Values estimated by a neural network for real and hypothetical materials (not calculations):

[ML-r2SCAN meta-GGA] Bi₂Si (bismuth silicide) [P-62m, #189]: small-sphere absorption in water over the 700–1350 nm range = 3.1 μm²/μm³
[ML-r²SCAN+rVV10 shifted to the HSE06 gap] mercury(II) hexafluorosilicate [C2/m, #12]: refractive index n (λ = 589 nm) = 1.5
[ML-r²SCAN+rVV10 with HSE06 band edges] tetragonal Mo₅Si₃(110) contact on tetragonal FeF₂(001) (remark: this method failed a lab check): Schottky barrier Φp = 1.7 eV
[ML-r²SCAN+rVV10] BaIn₂SnBi₂ intermetallic [Pmc2₁, #26]: second-order elastic constant C11 = 48 GPa
[ML-r²SCAN+rVV10] MgSb2 [C2/m]: estimated fundamental gap including spin–orbit effects = 0.0 eV
[ML-HSE06 hybrid DFT] O8 P2 Rb1 Sb1 [P-3, #147]: electronic part of the polarisability (αel) = 14 Å³ per formula unit
[ML-r²SCAN+U shifted to the HSE06 gap] Rb2AgY3F12 [P21]: birefringence at a wavelength of 589 nm = 0.009
[ML-r2SCAN meta-GGA] quasi-skutterudite Sr₃Ir₄Sn₁₃: ħω of the lowest plasmon = 14 eV